Approximate values: calculated results with some random noise added.

For an AlAs₀.₅P₀.₅/Al₀.₁₂₅Ga₀.₈₇₅P heterostructure, strained to AlP (001), the approximate HSE06 with spin–orbit coupling valence band offset of AlAs₀.₅P₀.₅ with respect to Al₀.₁₂₅Ga₀.₈₇₅P is about -0.40 eV.
This section concerns a Ge₀.₉₆₈₇₅Sn₀.₀₃₁₂₅/Si₀.₅Ge₀.₅ heterostructure, strained to Ge (001), whose valence band offset of Ge₀.₉₆₈₇₅Sn₀.₀₃₁₂₅ with respect to Si₀.₅Ge₀.₅ in approximate HSE06 with spin–orbit coupling is about 0.4 eV.
Approximate HSE06 with spin–orbit coupling predicts the valence band offset of Si₀.₄₀₆₂₅Ge₀.₅₉₃₇₅ with respect to Si₀.₅₃₁₂₅Ge₀.₄₆₈₇₅ for Si0.40625Ge0.59375/Si0.53125Ge0.46875 on Si0.5625Ge0.4375(001) to be 0.08 eV.
The entry for Hg0.4375Cd0.5625Te/Cd0.5625Mg0.4375Te on CdTe(001) records the approximate HSE06 with spin–orbit coupling valence band offset of Hg₀.₄₃₇₅Cd₀.₅₆₂₅Te with respect to Cd₀.₅₆₂₅Mg₀.₄₃₇₅Te as about 0.38 eV.
